# ML estimates for real and hypothetical materials (not calculations)

When Cs₂Mo₄O₁₃ (P6₃) is calculated with ML-HSE06, the estimated band gap is 4.14 eV.
We ran ML-HSE06 on Rb₂Cr₂ThGe₄ (C2/m) and found that its estimated band gap is 0.00 eV.
We ran ML-HSE06 on MnNi₇Pd₃F₂₈ (C2/m) and found that its estimated band gap is 2.15 eV.
When Cu₃Zn₂SbO₆ (C2/m) is calculated with ML-HSE06, the estimated band gap is 1.95 eV.
When LiBa₃SeF₅ (P4/nmm) is calculated with ML-HSE06, the estimated band gap is 3.95 eV.
We ran ML-HSE06 on CaMgAu₄S₈ (I4̄) and found that its estimated band gap is 1.95 eV.
When La₁₈Si₃Ge₆Pd₂S₁₀ (P6₃mc) is calculated with ML-HSE06, the estimated band gap is 0.00 eV.
When MgCuSb₂Nb₂O₁₂ (Cm) is calculated with ML-HSE06, the estimated band gap is 3.35 eV.
When Cd₃GeP₂Se₂ (P4̄m2) is calculated with ML-HSE06, the estimated band gap is 1.08 eV.
We ran ML-HSE06 on CrGeS₄ (Imma) and found that its estimated band gap is 0.05 eV.
When CaAg₂GeS₄ (P4̄2m) is calculated with ML-GW (G0W0@r²SCAN), the estimated band gap is 2.12 eV.
When Rb₅CsO₂(CO₃) (Pmm2) is calculated with ML-HSE06, the estimated band gap is 2.58 eV.